Surrogate-model predictions

When the Cs (110) (Im-3m)/Nb3Au (100) (Pm-3n) interface is calculated with surrogate r²SCAN+rVV10, the work of separation W_sep is 1.1 J/m^2.

When the SrO (100) (Fm-3m)/HgCdTe2 (112) (P-4m2) [zincblende (110)] interface is calculated with surrogate r²SCAN+rVV10, the work of separation W_sep is 0.4 J/m^2.

We ran surrogate r²SCAN+rVV10 on P63/mmc Nb2GaC(0001) on Pmmn Cu3Al(021) and found that its work of separation W_sep is 4 J/m^2.

When the Ti2C (110) (Fd-3m)/KAuO2 (010) (Pmmm) interface is calculated with surrogate r²SCAN+rVV10 (remark: this method failed a lab check: work of separation), the work of separation W_sep is 1.7 J/m^2.

We ran surrogate r²SCAN+rVV10 on the Ni3Ge (111) (Pm-3m)/YCu5 (0001) (P6/mmm) interface and found that its work of separation W_sep is 3.7 J/m^2.

When an Au (001) coating on BaWO4 (101) is calculated with surrogate r²SCAN+rVV10 (remark: this method failed a lab check: a work of adhesion's change between two substrates), the work of separation W_sep is 0.5 J/m^2.

We ran surrogate r²SCAN+rVV10 on the ScPd3 (100) (Pm-3m)/AgScSe2 (10-12) (P-3m1) interface (remark: this method failed a lab check: work of separation) and found that its work of separation W_sep is 1.8 J/m^2.

We ran surrogate r²SCAN+rVV10 on the PtCoO2 (0001) (R-3m)/CdP2 (110) (Pna2_1) interface (remark: this method failed a lab check: work of separation) and found that its work of separation W_sep is 3.6 J/m^2.

We ran surrogate r²SCAN+rVV10 on the MoTe2 (0001) (P6_3/mmc)/BaS (100) (Fm-3m) interface and found that its work of separation W_sep is 0.4 J/m^2.

When Fm-3m Ag(110) on Pm-3n V3Si(110) is calculated with surrogate r²SCAN+rVV10, the work of separation W_sep is 3 J/m^2.

We ran surrogate r²SCAN+rVV10 on the Ta (110) (Im-3m)/Co (111) (Fm-3m) interface and found that its work of separation W_sep is 4.9 J/m^2.

We ran surrogate r²SCAN+rVV10 on R-3m Sb(0001) on P4/mmm PdHg(110) and found that its work of separation W_sep is 1.1 J/m^2.